Neural-network predictions for real and hypothetical materials.

melt-quenched amorphous Si0.52Al0.35P0.13O1.89 by ML-r2SCAN with HSE06's shift (remark: a learned potential made the glass; this method failed a lab check) -> predicted Tauc gap 6.8 eV